ML-r2SCAN+rVV10 gives Cs₂RbAcBr₃Cl₃ (P2₁/c) an effective hole mass of 8.4 m_0.

ML-r2SCAN predicts that CuH4P2O6 (P21/c) has a static relative permittivity of 5.12.

ML-r2SCAN gives the (001) surface of As₇PH₈ (Pmmn) an IP of 5.34 eV.

ML-r2SCAN+rVV10 with HSE06 band edges predicts that P63/mmc Ti(0001) on C2/m Gd3BiO3(20-1) (remark: this method failed a lab check; 4f levels left out) has an electron Schottky barrier of 0.72 eV.

ML-r2SCAN gives Y4MgIn3Pd8 (I4/mmm) a free-carrier plasma frequency of 4.93 eV.

ML-r2SCAN gives SeCuSb₂ (P4/nmm) a room-temperature resistivity of 29.8 micro-ohm cm.

ML-r2SCAN predicts that LaIr₂ on GaAs(110) has an interfacial energy γ of 0.20 J/m^2.

ML-r2SCAN gives In in Ir at 550 K a free energy of solute segregation to grain boundaries of -0.80 eV.

ML-r2SCAN predicts that the (0001) surface of Ti₃Ge₂N₆ (P3̄m1) has a work function φ of 5.41 eV.

ML-HSE06 predicts that Sm₄AlTlP₂S₁₃ (I222) has an ε_inf of 5.63.

ML-r2SCAN+rVV10 with HSE06 band edges gives a vacant antimony site (VSb) in In₂AlSb₃ (I4̄m2) (in the growth environment that most promotes this defect) (remark: further charges may be stable) a formation energy (E_F = E_g/2) of 2.07 eV.

ML-r2SCAN+rVV10 gives a-ZrO₂–SiO₂–La₂O₃ (49.7 mol% ZrO₂, 46.6 mol% SiO₂, 3.6 mol% La₂O₃) (remark: a learned potential made the glass) a dens. of 4.10 g/cm3.

ML-r2SCAN predicts that the Au₃Al/amorphous Al₂O₃ interface (remark: a learned potential made the glass; this method failed a lab check) has an effective work function of the metal on the dielectric of 4.35 eV.

ML-r2SCAN+rVV10 predicts that Mn₂TiS₄ (I4̄c2) has a m_e* of 1.28 m_0.

ML-r2SCAN+rVV10 gives amorphous Zn42Ba38Hf12Si8 oxide (remark: a learned potential made the glass) a dens. of 5.80 g/cm3.

ML-r2SCAN predicts that Y₅Mg₄Ga (Imm2) has a free-carrier plasma frequency of 2.56 eV.